Neural-network predictions for materials that may not exist

We ran ML-RPBE on a (011)-oriented surface of Ba2La2Al5Ga7Ag5 in Fmmm and found that its ΔE_S (RPBE) is -1.90 eV.
When a (0001)-oriented surface of GdZn3O4 in P3 is calculated with an ML model of the study of adsorption in HSE06+D4 (starting from r2SCAN's structures), the O adsorption energy (HSE06+D4) is 0.58 eV.
We ran an ML model of the study of adsorption in HSE06+D4 (starting from r2SCAN's structures) on a (10-12)-oriented surface of LiThBiTe in P-3m1 and found that its F adsorption energy (HSE06+D4) is -1.69 eV.
When a (110)-oriented surface of HfMoN2 in P4/mmm is calculated with ML-BEEF-vdW, on RPBE's structures, the H adsorption energy (BEEF-vdW) is -0.41 eV.
When a (001)-oriented surface of HfZnGe2 in Pmmn is calculated with ML-RPBE, the ΔE_H (RPBE) is 0.08 eV.
We ran ML-RPBE on a (105)-oriented surface of Pd8AgSn2 in Immm and found that its ΔE_C (RPBE) is 2.75 eV.
When a (11-20)-oriented surface of Bi2Y2S3Se3 in R3m is calculated with ML-RPBE, the ΔE_N (RPBE) is 1.29 eV.
When a (201)-oriented surface of NiPd6S2 in P4/mmm is calculated with ML-RPBE, the RPBE adsorption energy of OOH is 3.89 eV.
We ran ML-DFT-r2SCAN on a (103)-oriented surface of La2Ca4GeP3 in P4mm and found that its meta-GGA (r2SCAN) adsorption energy for *H is -0.80 eV.
When a (100)-oriented surface of Cu8N in P4_2/mnm is calculated with ML-RPBE, the ΔE_H (RPBE) is -0.33 eV.
When a (010)-oriented surface of In2Ni10H in Cmm2 is calculated with ML-BEEF-vdW, on RPBE's structures, the H adsorption energy (BEEF-vdW) is -0.41 eV.
When a (201)-oriented surface of Sc7Co2Si2 in P4/mbm is calculated with ML-RPBE, the ΔE_H (RPBE) is -1.02 eV.
When the (001) surface of MgAl2O4 in P4122 is calculated with ML-RPBE, the RPBE adsorption energy of OH is 1.06 eV.
When a (100)-oriented surface of AlV3O9 in P2_1/m is calculated with an ML model of the study of adsorption in HSE06+D4 (starting from r2SCAN's structures), the H adsorption energy (HSE06+D4) is -1.33 eV.
When the (110) surface of La2NiCuC in P4/mmm is calculated with ML-RPBE, the RPBE adsorption energy of OH is -1.74 eV.
When a (101)-oriented surface of TiTa4Fe5 in P4/mmm is calculated with ML-RPBE, the ΔE_H (RPBE) is -0.76 eV.
When a (11-1)-oriented surface of Sr6Ge2N in P2_1/c is calculated with an ML model of the study of adsorption in HSE06+D4 (starting from r2SCAN's structures), the H adsorption energy (HSE06+D4) is -0.94 eV.
When the (101) surface of Na2Ga3CuS6 in I-42d is calculated with an ML model of the study of adsorption in HSE06+D4 (starting from r2SCAN's structures), the O adsorption energy (HSE06+D4) is 1.74 eV.
We ran an ML model of the study of adsorption in HSE06 (starting from r2SCAN+rVV10's structures) on the (110) surface of Al in I-43m and found that its O adsorption energy (HSE06) is -1.57 eV.
We ran ML-RPBE on the (10-1) surface of Sc2Ni2Cu in C2/c and found that its RPBE adsorption energy of CO is -1.85 eV.
We ran an ML model of the study of adsorption in HSE06+D4 (starting from r2SCAN's structures) on a (10-10)-oriented surface of Hf2In3B2 in P-6m2 and found that its H adsorption energy (HSE06+D4) is -0.74 eV.
When a (31-3)-oriented surface of LaY3Ru in Cm is calculated with ML-RPBE, the ΔE_N (RPBE) is -2.37 eV.
When the (110) surface of BaSr2Ga in I4/mmm is calculated with ML-DFT-r2SCAN, the meta-GGA (r2SCAN) adsorption energy for *H is -0.68 eV.
We ran ML-DFT-r2SCAN on the (211) surface of Ti3Ru5B2 in P4/mbm and found that its meta-GGA (r2SCAN) adsorption energy for *F is -2.13 eV.
When the (201) surface of Mg2Pd5Si in Pbam is calculated with ML-RPBE, the ΔE_H (RPBE) is -0.43 eV.
When a (001)-oriented surface of GdFe2Si2 in I4/mmm is calculated with ML-RPBE, the RPBE adsorption energy of CO is -1.17 eV.
We ran an ML model of the study of adsorption in HSE06+D4 (starting from r2SCAN's structures) on the (061) surface of Zr12TiAl5MoRh5 in Cmmm and found that its O adsorption energy (HSE06+D4) is -3.25 eV.
We ran ML-RPBE on the (011) surface of Pr3Ir4Al4 in Immm and found that its RPBE adsorption energy of OH is -1.35 eV.
When the (112) surface of Y2Pd4AlSi3 in P-4m2 is calculated with an ML model of the study of adsorption in HSE06+D4 (starting from r2SCAN's structures), the Cl adsorption energy (HSE06+D4) is -2.04 eV.
We ran ML-RPBE on a (0001)-oriented surface of KRb2Hf6Zr6N15 in R-3m and found that its ΔE_O (RPBE) is 0.60 eV.
When a (101)-oriented surface of Hf5V18Zn12Rh2 in I4/mmm is calculated with an ML model of the study of adsorption in HSE06 (starting from r2SCAN+rVV10's structures), the H adsorption energy (HSE06) is -1.21 eV.
When the (110) surface of Fe2CrSr in Fm-3m is calculated with ML-RPBE, the ΔE_H (RPBE) is -0.56 eV.